Q: What does ML-DFT (r2SCAN) give for the NdYSc₂O₆(110) surface [P4₂mc, No. 105]?
A: The surface formation energy is 1.33 J m⁻².

Q: What does ML-DFT (r2SCAN) give for the Co₂AuSn₄(11-26) surface [R-3m, No. 166]?
A: The surface formation energy is 1.00 J m⁻².